Surrogate-model predictions

compound, theory, remark, work of separation [J/m²]
Y(0001) on LaOBr(001) (matlockite structure), ML-r²SCAN+rVV10, this method failed a lab check: a work of adhesion's change between two substrates, 0.66
P42/mnm CrO2(101) on Pm-3m MgAu(110), ML-r²SCAN+rVV10, -, 2.32
cubic CoAl(110) with an orthorhombic Ta5B6(010) overlayer, ML-r²SCAN+rVV10, -, 5.08
Cu3Au-type HfIr3(100) with a B1 NdTe(100) overlayer, ML-r²SCAN+rVV10, -, 3.06
Mg(0001) on a Si3N4(10−10) (α-silicon nitride structure) substrate, ML-r²SCAN+rVV10, this method failed its lab check, 2.25
hexagonal TaB2(0001) with an orthorhombic CrB(111) overlayer, ML-r²SCAN+rVV10, -, 5.28
α-Ti2Se(100) with a CrSi2-type TaGe2(10-10) overlayer, ML-r²SCAN+rVV10, -, 3.31
I4/mcm Hf2Si(001) on F-43m BP(110), ML-r²SCAN+rVV10, this method failed a lab check: work of separation, 3.52
trigonal CaMg2As2(0001) with a rhombohedral CuAlO2(01-12) overlayer, ML-r²SCAN+rVV10, -, 0.73
MgCu2-type HfMo2(100) with a cubic Nb3Pt(111) overlayer, ML-r²SCAN+rVV10, -, 4.86
FeB-type ZrGe(001) with an orthorhombic CrB(111) overlayer, ML-r²SCAN+rVV10, -, 2.66
R-3m LiPb(10-11) on Im-3m Nb(100), ML-r²SCAN+rVV10, -, 2.15